Machine-learning estimates.

TlRhF6 (R-3, rhombohedral) | ML-r²SCAN shifted to the HSE06 gap | refractive index at 589 nm (across c) 1.98
CoTiSeO6 (P312, trigonal) | ML-r²SCAN | vibrational free energy (600 K) -21 meV/atom
Sm7Mo7O30 (R-3, rhombohedral), for T = 300 K | ML-r²SCAN+U | median lifetime (heat carriers) 7.5 ps
KSrCaYTe4 (R3m) | ML-HSE | predicted least direct gap 2.56 eV
Sr3Pd2Si4 (C2/m, monoclinic) | ML-r²SCAN | wavelength (dip in reflectance) 442 nm
ordered Hf0.5Zr0.5Ni3 (P-1, triclinic) | ML-r²SCAN | cohesive energy with spin-orbit coupling 5.27 eV/atom
tetragonal HfSiO4(100)/tetragonal BaTiO3(100) interface | ML-r²SCAN+rVV10 | interface dipole 0.80 eV
CaBeTe2 (Pmn21) | ML-r²SCAN and r²SCAN+rVV10 | electronic polarisability 17.3 Å³ per formula unit
TiAlGa2 (Cmcm, orthorhombic) | ML-r²SCAN | interband ε2 (2 eV) 24.5
Pb(TeO3)2 (P21/c, monoclinic) | ML-r²SCAN | distance to the next valence band 0.003 eV
K6Mg3SiSn2O12 (I-4, tetragonal) | ML-r²SCAN | predicted least direct gap slope with log volume -3.46 eV
Ni2VCr3S8 (R-3m, rhombohedral) | ML-r²SCAN | vibrational free energy (1000 K) -292 meV/atom
IrPTe (Pca21, orthorhombic) | ML-r²SCAN | volume 18.5 Å³ per atom
Sr3Au2Zn3 (Cmcm, orthorhombic) | ML-r²SCAN | states at Fermi level with spin-orbit coupling 0.613 per eV per atom
PtNi2Sn2(100) surface (Pmmn, orthorhombic) | ML-r²SCAN | tensile surface stress averaged over directions 2.05 N/m
Ta6Ca5Sb (Immm, orthorhombic) | ML-r²SCAN | states at Fermi level with spin-orbit coupling 0.69 per eV per atom